| crystal | space group | case | method | remark | result |
|---|---|---|---|---|---|
| Ti$_2$AlW | Imma | - | ML-r²SCAN | - | estimated bandgap 0.00 eV |
| AsGeTe$_3$ | P2$_1$/m | (100) surface plane | ML-r2SCAN+rVV10 | - | surface energy per unit area 0.23 J m-2 |
| LiScHfS$_4$ | Imma | - | ML-HSE06, on the structure from r2SCAN+rVV10 | - | high-frequency dielectric constant (HSE06) 5.76 |
| Rb$_2$TeS$_2$ | Cmc2$_1$ | - | ML-r2SCAN+rVV10 | - | modulus of rigidity 11.8 GPa |
| ZnO | P42/mmc | (112) surface | ML-r²SCAN | - | surface energy per unit area 0.98 J m-2 |
| Na6Li7MoAs5 | C2 | - | ML-r²SCAN | - | incompressibility 29.7 GPa |
| interface of strontium hafnate with calcium titanate, coherently strained to (001)-oriented Ba$_{0.5}$Ca$_{0.5}$HfO$_3$ | - | - | an ML model of a dielectric-dependent hybrid with spin–orbit coupling | this method failed a lab check | conduction band offset E$_c$(CaTiO$_3$) − E$_c$(SrHfO$_3$) -2.20 eV |
| NbPtGa | P-6m2 | - | ML-r²SCAN | - | plasma frequency ω$_p$ 3.97 eV |
| aluminum nitride (0001) with a LaAu$_3$ overlayer | - | - | ML-r2SCAN with HSE06 band edges | this method failed a lab check | Schottky barrier Φ$_n$ 2.26 eV |
| Sc$_2$V$_4$Co$_3$C$_3$ | C2/c | (111) surface plane | ML-r²SCAN | - | vacuum work function 3.63 eV |
| amorphous Si68Y22Sr10 oxide | - | - | ML-r2SCAN+rVV10 | a learned potential made the glass | energy of formation from the elements -3.22 eV/atom |
| Pb(111) on ScN(001) (rock salt structure) | - | - | ML-r2SCAN+rVV10 | this method failed a lab check | interfacial work of separation 0.71 J m-2 |
| MgZrPt$_6$ | P4/mmm | - | ML-r²SCAN | - | plasma frequency ω$_p$ 4.58 eV |
| Mn$_3$SiN | Cmcm | neutral vacant N site (Va$_\text{N}$), in the nitrogen-rich limit | ML-r²SCAN | - | defect formation enthalpy ΔH$_f$ 1.74 eV |
| P$\bar{3}$m1 praseodymium oxysulfide (01$\bar{1}$1) on an I$\bar{4}$2d silver aluminum telluride (101) substrate | - | - | ML-r2SCAN+rVV10 | this method failed a lab check | interfacial work of separation 0.59 J m-2 |
| In$_2$Cr$_3$O$_{12}$ | Pbcn | - | ML-r²SCAN | - | incompressibility 33.0 GPa |
| GeI$_2$Br$_2$ | F$\bar{4}$3m | - | ML-r2SCAN+rVV10 | - | modulus of rigidity 3.71 GPa |
| rhodium(111)/1L-ZrNCl contact | - | - | ML-r2SCAN+rVV10 with HSE06 band edges | this method failed a lab check | Schottky barrier Φ$_n$ 0.25 eV |
| LiTa$_6$S$_2$I$_2$Br$_{13}$ | P$\bar{4}$m2 | - | ML-HSE | - | estimated bandgap 1.44 eV |
| titanium aluminide (101)/lanthanum scandate (100) interface | - | - | ML-r2SCAN+rVV10 | this method failed a lab check | interfacial work of separation 1.77 J m-2 |
| gold(001)/yttrium orthosilicate (001) interface | - | - | ML-r2SCAN+rVV10 | this method failed a lab check | interfacial work of separation 0.83 J m-2 |
| amorphous 77ZnO-16GeO$_2$-7WO$_3$ (mol%) | - | - | ML-r2SCAN with HSE06's shift | a learned potential made the glass; this method failed a lab check | estimated Tauc-plot optical bandgap 3.10 eV |
| ErMn3As4Rh3 | I4/m | (001) surface | ML-r²SCAN | - | vacuum work function 3.94 eV |
| TlLaS$_2$ | R$\bar{3}$m | S self-interstitial (S$_\text{i}$) | ML-HSE | further charges may be stable | ε(+1/0) − E$_v$ 0.15 eV |
| amorphous B46Nb54 at 1.993 g/cm³ | - | - | ML-r2SCAN+rVV10 | a learned potential made the glass | energy of formation from the elements -0.24 eV/atom |
| Gd$_2$Ta$_2$In | Cmmm | (061) surface plane | ML-r²SCAN | - | vacuum work function 3.62 eV |
| NaBC | P6$_3$/mmc | - | ML-r²SCAN | - | average lattice thermal conductivity κ$_L$ at 300 K without isotope scattering (Boltzmann transport equation, r2SCAN) 96 W m⁻¹ K⁻¹ |
| La$_2$AlWN$_5$ | P4/nmm | (001) surface plane, from the bulk band edges | ML-HSE | - | ionisation energy 3.47 eV |
| InGaAs$_2$(110) with a vanadium disilicide overlayer | - | - | ML-r2SCAN with HSE06 band edges | this method failed a lab check | Schottky barrier Φ$_n$ -0.12 eV |
| HfTe$_4$Cl$_6$ | P$\bar{1}$ | - | ML-r2SCAN+rVV10 | - | hole mass 2.04 mₑ |
| InPSeS$_3$ | P1 | - | ML-r2SCAN and r2SCAN+rVV10 | - | ε$_s$ 8.8 |
| ScAm3O6 | R-3 | - | ML-GGA-PBEsol | - | ΔH$_f$ -3.12 eV/atom |